# ML estimates (not calculations)

When the (10-10) facet of colquiriite-type GaCaLiF₆ is calculated with ML-r2SCAN, the surface energy is 0.67 J/m2.
We ran ML-r²SCAN+rVV10 on Fe₃Te₁₄Ir₃W (space group P2₁/c, #14) and found that its formation energy is -0.17 eV/atom.